Task: estimate the ML-PBEsol result for the PbPt₈ (011̄5) surface (space group R3̄m, No. 166).
Answer: work function 5.2 eV

Q: What does ML-r2SCAN give for As₂LuNi₄ (space group P4₂/mnm, No. 136)?
A: The predicted E_gap is 0.0 eV.

Q: What does ML-r2SCAN give for SbTa deposited on a-HfO₂ (remark: a learned potential made the glass; this method failed a lab check)?
A: The metal gate effective work function is 4.6 eV.

Q: What does ML-r2SCAN give for CuCr4VOS7 (space group R3m) (at 300 K)?
A: The lattice thermal conductivity without isotope scattering is 7 W m⁻¹ K⁻¹.

Task: estimate the ML-r2SCAN result for Ga₇S₁₀ (space group R32, No. 155).
Answer: bulk modulus K 29 GPa

Q: What does ML-r2SCAN give for As₄Cu₃La₃ (space group I4̄3d, No. 220)?
A: The direction-averaged phonon thermal conductivity of the isotopically pure crystal at 300 K from the Boltzmann transport equation with r2SCAN is 2.1 W m⁻¹ K⁻¹.

Task: estimate the ML-HSE06 with spin–orbit coupling result for the In₀.₃₇₅Al₀.₂₅Ga₀.₃₇₅Sb–InP heterointerface on In₀.₇₅Al₀.₂₅As(110) (remark: this method failed a lab check).
Answer: conduction band offset E_c(InP) − E_c(In₀.₃₇₅Al₀.₂₅Ga₀.₃₇₅Sb) -0.5 eV

Q: What does ML-r²SCAN with HSE06's shift give for amorphous 63Ta₂O₅-37Al₂O₃ (mol%) (remark: a learned potential made the glass; this method failed a lab check)?
A: The predicted Tauc optical gap is 4.8 eV.

Task: estimate the ML-r²SCAN with HSE06 band edges result for the Pt₃Sn/3C-SiC (001) metal-semiconductor junction (remark: this method failed a lab check).
Answer: Φ_Bn 0.7 eV

Q: What does ML-r²SCAN with HSE06 band edges give for a H interstitial (Hᵢ) in yttrium(III) oxide (Y₂O₃) (space group Pnma, No. 62) (remark: further charges may be stable)?
A: The trap level E_t − E_v (+1/0) is 3.6 eV.

Q: What does ML-r²SCAN+rVV10 with HSE06 band edges give for the cubic SrZrO₃ (110)/SiO₂ (101) (I4̄2d) interface, coincidence cell 3?
A: The valence band offset E_v(SrZrO₃) − E_v(SiO₂) is 1.8 eV.

Task: estimate the ML-r2SCAN result for a neutral Br vacancy in MnNBr3 (space group C2/m) (Br-rich).
Answer: energy of formation 1.0 eV

Task: estimate the ML-HSE06 result for amorphous Si23Ge13S64 (remark: a learned potential made the glass).
Answer: predicted band gap E_g excluding band-tail states 3.3 eV

Q: What does ML-r2SCAN give for amorphous W₃₃Co₃₆B₃₁ (remark: a learned potential made the glass)?
A: The formation energy E_f is 0.0 eV/atom.

Task: estimate the ML-r²SCAN+rVV10 result for C8H6Br2HgN4 (space group P21/c).
Answer: electron effective mass 3 mₑ

Q: What does ML-r2SCAN give for K8Cd4Y4Se11SI3Br (space group Pm)?
A: The formation energy is -1.6 eV/atom.

Task: estimate the ML-r2SCAN result for crystalline WZrN₂ deposited on a-Al₂O₃, with 2 interfacial O atoms per nm² (remark: a learned potential made the glass).
Answer: rigid work of separation 3.0 J m-2

Q: What does ML-RPBE give for the La₃N₈Sc₅ (101̄7) surface (space group R3̄m, No. 166)?
A: The ΔE_H (RPBE) is -0.6 eV.

Task: estimate the ML-HSEsol result for BaHgRb₂S₆Sn (space group I4̄2m, No. 121).
Answer: predicted E_gap 2.6 eV

Task: estimate the ML-r2SCAN result for BaBiO₆Os (space group P312, No. 149).
Answer: formation energy -1.6 eV/atom

Task: estimate the ML-r²SCAN+rVV10 with HSE06 band edges result for the YOF (0001) (rhombohedral oxyfluoride structure)–K (110) interface.
Answer: Φ_Bn 1.0 eV

Task: estimate the ML-r²SCAN with HSE06 band edges result for the MgIr₂/AlGaN₂ (0001) metal-semiconductor junction (remark: this method failed a lab check).
Answer: Φ_Bn 1.8 eV

Q: What does ML-r²SCAN with HSE06 band edges give for a F atom occupying a S lattice site (F_S) in ordered ZnSe₀.₂₅S₀.₇₅ (space group R3m, No. 160) (growth conditions giving the lowest defect formation energy) (remark: further charges may be stable)?
A: The midgap formation energy is 1.2 eV.

Q: What does ML-r2SCAN give for the Co₂Ir₄Sc₃Sn₆ (100) surface (space group P4/m, No. 83)?
A: The E_ad of H using r²SCAN is -0.7 eV.